Approximate values from a learned model for known or invented materials (not simulated directly):

Cu2BeSiSe4 (I-42m), at 300 K; ML-r2SCAN; κph: 8.1 W/m·K
cubic SrSc₂Se₄ (Fd-3m, No. 227), 300 K; ML-r2SCAN; κph: 2.18 W/m·K
monoclinic DyS₅ (P2₁/m, No. 11), 300 K; ML-r2SCAN; κph: 2.77 W/m·K
tetragonal SrH₂O₂ (I4/mcm, No. 140), 300 K; ML-r2SCAN; κph: 4.1 W/m·K
tetragonal La₃Nd₁₀Gd₃O₂₄ (I-42m, No. 121), 300 K; ML-r2SCAN; κph: 5.0 W/m·K
rhombohedral BaCo(SiO₄)₂ (R-3, No. 148), 300 K; ML-r2SCAN+U; κph: 7.0 W/m·K
orthorhombic Fe₃(YO₃)₂ (Pnnm, No. 58), 300 K; ML-r2SCAN+U; κph: 3.46 W/m·K
hexagonal MnCrO₃ (P6₃cm, No. 185), 300 K; ML-r2SCAN+U; κph: 19.8 W/m·K
orthorhombic AcCoSe₃ (Pnma, No. 62), 300 K; ML-r2SCAN+U; κph: 2.21 W/m·K
NaTh2B3N6 (C2/c), at 300 K; ML-r2SCAN; κph: 2.80 W/m·K
Cd9Hg3Se8SO3 (P-31m), at 300 K; ML-r2SCAN+rVV10; κph: 0.74 W/m·K
monoclinic La₃CaGaSe₇ (C2, No. 5), 300 K; ML-r2SCAN; κph: 1.03 W/m·K